BaYScZnSiIr (P1, No. 1) by ML-r2SCAN+rVV10 -> characteristic Debye temperature Θ 234 K
intermetallic LaRu2Al9 (I4_1/amd, No. 141) by ML-r2SCAN -> characteristic Debye temperature Θ 457 K